# Machine-learning estimates for known or invented materials

When I4/mmm MoSi2(101) on P63mc MgTe(10-10) is calculated with ML-r2SCAN+rVV10 with HSE06 band edges (remark: this method failed a lab check), the n-SBH is 1.6 eV. When a film of P4₂/mnm CrO₂(100) on F4̄3m AlP(100) is calculated with ML-r2SCAN+rVV10 with HSE06 band edges (remark: this method failed a lab check), the n-SBH is 1.6 eV.